These calculated values have been blurred a little, so none is exact

At the approximate HSE06 hybrid DFT level, a Hf_Si-O_i pair in α-quartz silicon(IV) oxide shows a (2-/1-) double acceptor level above the valence band of 3.64 eV. At the approximate HSE06 hybrid DFT level, a Hf_Al-V_N pair in 2H-aluminium nitride shows a (2-/1-) double acceptor level above the valence band of 4.59 eV. According to approximate HSE06 hybrid DFT, a Mg_Ga-N_O pair in beta-gallium sesquioxide has a complex binding energy (positive if bound) for Fermi level at the host's own trapped hole's level of 0.73 eV. At the approximate HSE06 hybrid DFT level, an O_P-V_In pair in cubic indium monophosphide in F-43m, #216 (remark: O_P–v_In can rearrange into a lower defect; v_In can rearrange into a lower defect) shows a complex binding energy (positive if bound) for O_P[1+] + V_In[3-] ⇌ (O_P-V_In)[2-] of 1.71 eV. According to approximate r2SCAN meta-GGA, vacancy-mediated selenium diffusion on the silicon sublattice in 4H-carborundum (+1 charge state, unpaired electrons: 1) has a 2D migration barrier in the (0 0 1) plane of 6.16 eV. According to approximate HSE06 hybrid DFT, a Ca_Al-Cl_O pair in α-aluminum(III) oxide has a complex binding energy (positive if bound) for Ca_Al[0] + Cl_O[1+] ⇌ (Ca_Al-Cl_O)[1+] of 1.25 eV. At the approximate HSE06 hybrid DFT level, an Al_Hf-Y_Hf pair in ferroelectric orthorhombic hafnium(IV) oxide shows a complex binding energy (positive if bound) for Al_Hf[0] + Y_Hf[0] ⇌ (Al_Hf-Y_Hf)[0] of 1.48 eV. According to approximate HSE06 hybrid DFT, a Zn_Si-Li_i pair in diamond cubic elemental silicon in Fd-3m, #227 (remark: at or just beyond a band edge in HSE06) has a (0/1+) donor level above the valence band of -0.08 eV. According to approximate HSE06 hybrid DFT, a V_O-V_O pair in ordered Hf0.5Zr0.5O2 in Pc, #7 (alloy in an ordered configuration) has a complex binding energy (positive if bound) for V_O[2-] + V_O[2-] ⇌ (V_O-V_O)[4-] of 0.46 eV. According to approximate HSE06 hybrid DFT, W_i diffusion in bixbyite diindium trioxide (+4 charge state) (remark: In r2SCAN a form with the displaced host atom further from the guest, or the host further rearranged, lies up to 1.2 eV below the lowest compact form; If the spin changes on the way, to 2 unpaired electrons, the barrier in r2SCAN could be as low as 1.58 eV; If the spin changes on the way, to 2 unpaired electrons, the barrier in HSE06 could be as low as 1.50 eV) has an energy barrier for three-dimensional migration of 1.93 eV. At the approximate r2SCAN meta-GGA level, vacancy-mediated cobalt diffusion on the titanium sublattice in rock salt titanium(III) nitride (remark: The lowest form has the vacancy as far from the guest as the definition allows, so they may repel, and be kept together only by the definition) shows an energy barrier for three-dimensional migration of 3.24 eV. According to approximate HSE06 hybrid DFT, a Be_Ga-P_N pair in wurtzite gallium mononitride (remark: Be_Ga–P_N can rearrange into a lower defect) has a complex binding energy (positive if bound) for Be_Ga[1-] + P_N[0] ⇌ (Be_Ga-P_N)[1-] of 0.06 eV. According to approximate HSE06 hybrid DFT, He_i diffusion in zinc blende ZnTe (neutral) has an energy barrier for three-dimensional migration of 0.67 eV. According to approximate HSE06 hybrid DFT, S_i diffusion in zircon-type ZrSiO4 (-2 charge state) (remark: In r2SCAN a form with the displaced host atom further from the guest, or the host further rearranged, lies up to 0.7 eV below the lowest compact form) has a migration energy along [0 0 1] of 0.39 eV. According to approximate HSE06 hybrid DFT, a Mg_Zn-S_O pair in zincite (zinc monoxide) (remark: the host may rearrange around S_O(+2)) has a complex binding energy (positive if bound) for Mg_Zn[0] + S_O[2+] ⇌ (Mg_Zn-S_O)[2+] of -0.27 eV. According to approximate HSE06 hybrid DFT, a Ge_Si-V_N pair in beta-trisilicon tetranitride has a complex binding energy (positive if bound) for neutral defects of 1.21 eV.